Q: What does ML-r²SCAN with HSE06 band edges give for Rh_Zr in Ca2O4Zr (#55) (remark: further charges may be stable)?
A: The (-/0) charge transition level above the VBM is 2.40 eV.

Q: What does ML-HSE give for V_Cd in CdGa2S4 (#12) (remark: further charges may be stable)?
A: The (-/0) charge transition level above the VBM is 0.62 eV.

Q: What does ML-HSE give for N_S in P2S6Sr2 (#14) (remark: further charges may be stable)?
A: The (-/0) charge transition level above the VBM is 1.24 eV.

Task: estimate the ML-r²SCAN with HSE06 band edges result for V_H in RbCa(Si3)3·H2O (#2) (remark: further charges may be stable).
Answer: (-/0) charge transition level above the VBM 1.04 eV